Rough figures, taken from calculations and perturbed at random

[approximate HSE06] HfZrO4 (space group Pc), nearest-neighbor pair of a missing oxygen atom and nitrogen at an oxygen site, an ordered alloy (remark: the host may rearrange around N_O–v_O(+7); N_O–v_O(+7) may not be converged; the host may rearrange around N_O(+5); N_O(+5) may not be converged; a level of N_O–v_O may be missing): binding energy (attraction positive) for N_O(+5) + v_O(+2) → N_O–v_O(+7) = -0.24 eV
[approximate HSE06] 4H-SiC, one B atom in place of a host C atom and the Sc_Si substitutional defect on neighbouring sites (remark: B_C–Sc_Si(+3) can rearrange into a lower defect; B_C–Sc_Si(+3) has rearranged away from the named sites; B_C–Sc_Si can rearrange into a lower defect): binding energy (positive if they attract) (B_C(+1) + Sc_Si(0) + 2 h⁺ → B_C–Sc_Si(+3)) = 1.86 eV